V₂Co₆C in Fm3̄m | ML-DFT-r2SCAN | predicted Eg 0.00 eV
C49-TiSi2 on H-terminated diamond(110) | ML-r2SCAN with HSE06 band edges (remark: this method failed a lab check) | n-type barrier height 4.89 eV
Li₃InS₃(010) surface in C2/c | ML-DFT-r2SCAN | ionization potential (IP) 5.98 eV
TiSi₂(111) [Fddd]/orthorhombic YF₃(010) | ML-r2SCAN+rVV10 (remark: this method failed a lab check) | work of separation 0.35 J/m2
interface of β-Al₀.₂₅In₀.₂₅Ga₁.₅O₃ with β-Ga₁.₂₅Al₀.₇₅O₃, pseudomorphic on β-Al₀.₅Ga₁.₅O₃(001) | an ML model of a dielectric-dependent hybrid+SOC (remark: this method failed a lab check) | conduction band step from β-Al₀.₂₅In₀.₂₅Ga₁.₅O₃ to β-Al₀.₇₅Ga₁.₂₅O₃ 0.68 eV
AgHo2AuO4 in P-3m1 | ML-DFT-r2SCAN (remark: 4f levels left out) | predicted Eg 2.49 eV
Ge₃Sb₄ in Pnma, temperature: 300 | ML-DFT-r2SCAN | r2SCAN-BTE orientationally averaged lattice thermal conductivity at 300 K in the isotopically pure limit 5.2 W/m-K
NiAl(110) on CaTiO₃(100) | ML-r2SCAN+rVV10 (remark: this method failed a lab check) | work of separation 1.12 J/m2
4H-SiC–a-TbRhO₃ interface | ML-r2SCAN with hybrid band edges (remark: a learned potential made the glass; this method failed a lab check; 4f levels left out) | electron barrier height -0.34 eV
NaBaFeO3 in Cmce | ML-r2SCAN+U (remark: without LO-TO splitting) | highest-frequency Γ mode without LO–TO splitting 729 1/cm
Rb₂Ce₂SiPbSe₈ in C2/m | ML-r2SCAN+rVV10 | mh 4.1 m₀
Fm-3m LiI(100) on Fm-3m Li2Te(110), fit 2 | ML-r2SCAN+rVV10 with HSE06 band edges | valence band step from Li₂Te to LiI -1.13 eV